amorphous 78ZrO₂·22MgO was studied in ML-DFT (r2SCAN) (remark: a learned potential made the glass), where its low-frequency dielectric constant equals 21.9.
amorphous 58.8SiO₂·28.2TiO₂·13Na₂O was studied in ML-DFT (r2SCAN) (remark: a learned potential made the glass), where its low-frequency dielectric constant equals 7.6.
amorphous Zr58Ti23Ta13Al6 oxide was studied in ML-DFT (r2SCAN) (remark: a learned potential made the glass), where its low-frequency dielectric constant equals 23.2.
Within ML-DFT (r2SCAN), a-Si₀.₅₆Ba₀.₃₁Ca₀.₁₃O₁.₂₁₃N₀.₂₃₁ (remark: a learned potential made the glass) is found to have a low-frequency dielectric constant of 10.3.
Within ML-DFT (r2SCAN), amorphous Hf56Al44 oxynitride with 7% N (remark: a learned potential made the glass) is found to have a low-frequency dielectric constant of 15.3.
Within ML-DFT (r2SCAN), amorphous S26Ge10P17Te47 (remark: a learned potential made the glass) is found to have a low-frequency dielectric constant of 17.8.
amorphous 78.6Ta₂O₅·21.4MgO was studied in ML-DFT (r2SCAN) (remark: a learned potential made the glass), where its low-frequency dielectric constant equals 18.3.
amorphous Nb57Al43 oxide was studied in ML-DFT (r2SCAN) (remark: a learned potential made the glass), where its low-frequency dielectric constant equals 15.2.
Within ML-DFT (r2SCAN), a-Ni₂₀Si₄₅H₃₅ (ρ = 2.305 g/cm³) (remark: a learned potential made the glass) is found to have a low-frequency dielectric constant of 15.2.
Within ML-DFT (r2SCAN), a-Ga₃₉Ge₂₉Se₃₂ (remark: a learned potential made the glass) is found to have a low-frequency dielectric constant of 16.8.
Within ML-DFT (r2SCAN), amorphous In57N34Al9 oxide (remark: a learned potential made the glass) is found to have a low-frequency dielectric constant of 13.1.
Within ML-DFT (r2SCAN), amorphous 39.9La₂O₃·60.1PbO (remark: a learned potential made the glass) is found to have a low-frequency dielectric constant of 21.3.